Nominal ML-estimated Debye temperature θ_D of AsLaO6Sr2: 390 K